INi2Pr2(11-20) slab in P63/mmc, No. 194
functional: ML-r2SCAN
adsorption energy of H2O by r2SCAN: -0.8 eV

Fe4HfTa2(101) slab in Pnnm, No. 58
functional: an ML model of the study of adsorption in HSE06+D4 (starting from r2SCAN's structures)
adsorption energy of OH by HSE06+D4: -2.2 eV

FeTa3Te8(210) slab in Pa-3, No. 205
functional: ML-RPBE
adsorption energy of Cl by RPBE: -0.7 eV

AlLiMgP2(100) slab in Pna21, No. 33
functional: ML-r2SCAN
adsorption energy of H2O by r2SCAN: -1.0 eV

Ga3In2Ni2(010) slab in Cmcm, No. 63
functional: ML-RPBE
adsorption energy of H by RPBE: 0.1 eV

FeNbSb(110) slab in F-43m, No. 216
functional: ML-RPBE
adsorption energy of OH by RPBE: -1.3 eV

Hf3ScSn2(100) slab in Fddd, No. 70
functional: ML-RPBE
adsorption energy of C by RPBE: 0.5 eV

Ni12S3Zn(111) slab in P4/mmm, No. 123
functional: ML-RPBE
adsorption energy of O by RPBE: 0.3 eV